Estimates, from a fitted model

Table. ML-estimated band-gap energy [eV].
PrFe3.99Sn0.01P12: 0.20
Cs2CeP2O8: 2.71
K0.1Na0.9BrO3: 5.72
La4.95Pr0.05Zn6O4S7: 2.71
GaN0.9Cl0.1: 3.19
CaCu2(AsO4)2: 2.74
Tl2SiSe3: 1.74
Rb2Zn2CoTe2Se2: 1.72
Ge0.19Sn0.81S: 1.28
La8Bi2S15: 1.66
Ga0.9B0.1N (space group P63mc, hexagonal): 3.52
Hg0.9Na0.1F: 2.57
Cu2BiSb0.8In0.2S4 (space group Pnma): 1.12
BiOCl0.4I0.6: 1.91
Sr2Ni0.5Zn0.5TeO6: 3.81
KGeBr3: 2.93
Tl2TiNa2S4: 2.16
EuTl2In6Se11: 1.79
Cd0.85Zn0.15F2: 6.66
Cs2KSm0.99Sc0.01Cl6: 6.24
BaGeH2O4: 5.35
KCl0.94F0.06O3: 8.06
Cs5ZrP3S12: 2.78
Ag4.52Mn0.48TeS6: 1.16
Dy2(SO4)3: 7.06
AgGeS7Sm3: 2.49
Ba4NbScO8: 3.82
KBiSTe: 0.80
Tl2Ga2B2Te2O15: 2.87
Ge3MgRb2Se8: 2.15
Sr2LaSbO6: 4.04
TlLaS2 (space group C2/c, monoclinic): 2.45